Crystal  Symmetry  Case  Method  Remark  Result
cubic KMgF$_{3}$(110) on a monoclinic Nb$_{2}$O$_{5}$(001) substrate  -  -  ML-r²SCAN+rVV10  this method failed a lab check  work of interfacial separation 0.91 J/m^2
amorphous Ta62Cu28W10 oxide  -  -  ML-r2SCAN  a learned potential made the glass  low-frequency dielectric constant 17.4
Cr(110) on MoSi2(101) (molybdenum disilicide structure)  -  -  ML-r²SCAN+rVV10  this method failed a lab check  work of separation (WoS) 4.22 J/m^2
Sr-terminated orthorhombic perovskite-type SrZrO$_{3}$(010) covered by CuZn(110)  -  -  ML-r²SCAN+rVV10  this method failed a lab check  work of separation (WoS) 0.91 J/m^2
spiroffite-type Co$_{2}$Te$_{3}$O$_{8}$  -  -  ML-r²SCAN+rVV10  -  predicted band gap 1.76 eV
Bi1 Ce1 S1 Se2  C2/m, No. 12  -  ML-r²SCAN+D4  -  predicted band gap 0.35 eV
Ag3Cu3P2S8  P1  interstitial H  an ML model of the study of a defect (r²SCAN, against HSE06's band edges)  further charges may be stable  formation energy of the defect with the Fermi level at mid-gap, under growth conditions that favour it 1.76 eV
Ca1 Rh1 Si1 (11-21) surface  P-62m, No. 189  -  ML-r2SCAN  -  ΔE_S* (r2SCAN) -2.57 eV
N11 Sc3 Si6  P4bm, No. 100  -  ML-r2SCAN  -  low-frequency dielectric constant 12.7
Ge2 Hf2 O7  C2/m, No. 12  -  ML-r²SCAN, quasi-harmonic to first order  -  mean linear thermal expansion coefficient at 300 K from r2SCAN 1.8 ×10⁻⁶ K⁻¹
Ca2GaTaO6  P21/c  (10-1) surface  ML-r2SCAN  -  surface energy 1.44 J/m^2
KTa$_{x}$Nb$_{1-x}$O$_{3}$ (x = 0.5)/AgNbO$_{3}$ heterostructure grown on BaTiO$_{3}$(001)  -  -  an ML model of a dielectric-dependent hybrid with spin–orbit coupling  this method failed a lab check  conduction-band offset (AgNbO$_{3}$ minus KTa$_{0.5}$Nb$_{0.5}$O$_{3}$) -0.27 eV
Fm-3m K2O(110) on Fm-3m CaS(100)  -  -  ML-r²SCAN+rVV10 with HSE06 band edges  -  valence-band offset (K$_{2}$O minus CaS) -0.19 eV
bilayer BrPSe  -  -  ML-r²SCAN+rVV10  this method failed a lab check  interlayer separation energy 0.237 J/m^2
Sb5Pt3  C2/m  (100) surface  ML-r2SCAN  -  work function 4.70 eV
ordered Zr$_{0.25}$Ti$_{0.75}$O$_{2}$  C2/c, No. 15  -  ML-r²SCAN+U, with HSE06's ε∞  -  low-frequency dielectric constant 48.6